These calculated values have been blurred a little, so none is exact.

[approximate DFT-r2SCAN] The energy of the lowest-lying structure found with net charge -2 and pair distance 3.57 Å, referenced to the closest pair for nitrogen substituting for oxygen paired with nitrogen substituting for oxygen in rhombohedral lanthanum aluminate (R-3c) is about -0.4 eV.
If you need the energy of the lowest-lying structure found with net charge -3 and pair distance 4.54 Å, referenced to the closest pair for C on O's site next to Y on Zr's site in HfZrO4 (Pc, an ordered alloy), approximate DFT-r2SCAN gives about -0.57 eV.
In this work, the energy of the lowest-lying structure found with net charge 0 and pair distance 4.54 Å, referenced to the closest pair for magnesium substituting for hafnium paired with tungsten substituting for hafnium in monoclinic hafnium oxide (P2₁/c) at the approximate DFT-r2SCAN level is about 0.64 eV.
Our approximate DFT-r2SCAN estimate of the energy of the lowest-lying structure found with net charge +2 and pair distance 5.68 Å, referenced to the closest pair for an antimony substitutional paired with an antimony substitutional in diamond-cubic germanium is -0.37 eV.
